Neural-network predictions for possibly hypothetical materials

ML-r2SCAN run on rhombohedral Ba2SrV2O8 (R3m, no. 160) (remark: without LO-TO splitting) finished: ω_max(Γ) = 886 cm⁻¹
ML-r2SCAN run on rhombohedral Li4Zr3S8 (R-3m, no. 166) (remark: without LO-TO splitting) finished: ω_max(Γ) = 385 cm⁻¹
ML-r2SCAN run on tetragonal Sc2Ga3 (I4/mmm, no. 139) (remark: without LO-TO splitting) finished: ω_max(Γ) = 248 cm⁻¹
ML-r2SCAN run on monoclinic La2MgGeO6 (P2, no. 3) (remark: without LO-TO splitting) finished: ω_max(Γ) = 716 cm⁻¹